ML estimates for possibly hypothetical materials (not first-principles results).

We ran ML-HSE06 + SOC on the GaSb/In<sub>x</sub>Ga<sub>1−x</sub>As (x = 0.4375) interface on a (001) In<sub>0.5625</sub>Ga<sub>0.4375</sub>Sb substrate (remark: this method failed a lab check) and found that its conduction band offset (second layer relative to the first layer) is -0.73 eV.

When ZnIn<sub>2</sub>Si<sub>2</sub>Te<sub>8</sub>Se<sub>2</sub> in P1 is calculated with ML-r2SCAN and r2SCAN+rVV10, the static k value is 13.1.

We ran ML-r2SCAN with HSE06 band edges on Pa on Cs's site in CsPaB2O6 in Pmn21 (remark: further charges may be stable) and found that its charge-state transition level (0/-1) referenced to the VBM is 4.45 eV.

When titanium niobium germanide (TiNbGe) in P-62m is calculated with ML-DFT (r2SCAN), the bulk elastic modulus is 166 GPa.

When francium nickel indium fluoride (FrNiInF<sub>6</sub>) in Imma is calculated with ML-r2SCAN+U, the E<sub>form</sub> is -2.75 eV atom⁻¹.

When the Si<sub>0.21875</sub>Ge<sub>0.75</sub>Sn<sub>0.03125</sub>/In<sub>x</sub>Al<sub>1−x</sub>As (x = 0.8125) interface on a (110) GaAs substrate is calculated with ML-HSE06 + SOC (remark: this method failed a lab check), the conduction band offset (second layer relative to the first layer) is -0.25 eV.

We ran ML-DFT (r2SCAN) on a (001)-oriented surface of sodium niobium sulfide (Na<sub>4</sub>Nb<sub>2</sub>S<sub>11</sub>) in C2 and found that its surface formation energy is 0.14 J m⁻².

We ran ML-DFT (r2SCAN) on a (21-30)-oriented surface of Zr<sub>6</sub>SeSc<sub>2</sub> in P-62m and found that its surface formation energy is 1.54 J m⁻².

We ran ML-DFT (r2SCAN) on Rb<sub>2</sub>YTm<sub>6</sub>SbS<sub>13</sub> in C2/c and found that its κ<sub>L</sub> (avg., isotopically pure, 300 K, r2SCAN-BTE) is 1.57 W/m-K.

When interstitial P in AlGaP2 in R3m is calculated with ML-r2SCAN with HSE06 band edges (remark: further charges may be stable), the charge-state transition level (0/-1) referenced to the VBM is 1.23 eV.

When the (101) surface of CsTaUO6 in Imma is calculated with ML-DFT (r2SCAN), the ionization potential (IP) is 5.14 eV.

We ran ML-DFT (r2SCAN) on the (332) surface of ScMg2Ir in Cmcm and found that its surface formation energy is 1.11 J m⁻².

We ran ML-r2SCAN+rVV10 on amorphous Si38Ta22Mg20Hf20 oxide (remark: a learned potential made the glass) and found that its mass density ρ<sub>m</sub> is 5.31 g/cc.

We ran ML-HSE06 + SOC on the InP<sub>1−x</sub>Sb<sub>x</sub> (x = 0.3125)/In<sub>x</sub>Al<sub>1−x</sub>As (x = 0.5) interface on a (110) InP substrate (remark: this method failed a lab check) and found that its valence band offset (first layer relative to the second layer) is 0.60 eV.

When ordered BaZnSn<sub>0.5</sub>Si<sub>0.5</sub> in P-6m2 is calculated with ML-DFT (r2SCAN), the bulk elastic modulus is 43.5 GPa.

When a (11-23)-oriented surface of IrB<sub>2</sub>P<sub>2</sub> in P-6m2 is calculated with ML-DFT (r2SCAN), the surface formation energy is 1.11 J m⁻².